# Properties predicted by machine learning for possibly hypothetical materials (not simulated directly)

## TbWO4Br (space group C2/m), at 300 K
ML-r²SCAN results
lattice thermal conductivity including grain-boundary scattering (100 nm grains): 1.24 W m-1 K-1

## Ca3Nb6O11 (space group P-3m1), at 300 K
ML-r²SCAN results
lattice thermal conductivity including grain-boundary scattering (100 nm grains): 6.5 W m-1 K-1

## MgZn2Ga2SeS5 (space group P21, no. 4), T/K = 300
ML-r²SCAN results
lattice thermal conductivity including grain-boundary scattering (100 nm grains): 3.88 W m-1 K-1

## Ni2VO3(SbO4) (space group Cm, no. 8), T/K = 300
ML-r²SCAN+U results
lattice thermal conductivity including grain-boundary scattering (100 nm grains): 3.14 W m-1 K-1

## Mg5N2O2 (space group C2/m, no. 12), T/K = 300
ML-r²SCAN results
lattice thermal conductivity including grain-boundary scattering (100 nm grains): 6.3 W m-1 K-1

## SnTiTeS6 (space group P-31c, no. 163), T/K = 300
ML-r²SCAN results
lattice thermal conductivity including grain-boundary scattering (100 nm grains): 1.37 W m-1 K-1

## CoGaTeS (space group Cc, no. 9), T/K = 300
ML-r²SCAN results
lattice thermal conductivity including grain-boundary scattering (100 nm grains): 3.78 W m-1 K-1

## YCrTiO5 (space group Pbam, no. 55), T/K = 300
ML-r²SCAN+U results
lattice thermal conductivity including grain-boundary scattering (100 nm grains): 3.82 W m-1 K-1

## YVCo2Sb2 (space group Pmn21, no. 31), T/K = 300
ML-r²SCAN results
lattice thermal conductivity including grain-boundary scattering (100 nm grains): 4.9 W m-1 K-1

## Gd3NiInS7 (space group P63, no. 173), T/K = 300
ML-r²SCAN results
lattice thermal conductivity including grain-boundary scattering (100 nm grains): 1.03 W m-1 K-1

## MgCr2Hf2S8 (space group Imm2, no. 44), T/K = 300
ML-r²SCAN results
lattice thermal conductivity including grain-boundary scattering (100 nm grains): 2.62 W m-1 K-1

## MgMnPt2O6 (space group R3, no. 146), T/K = 300
ML-r²SCAN+rVV10 results
lattice thermal conductivity including grain-boundary scattering (100 nm grains): 9.8 W m-1 K-1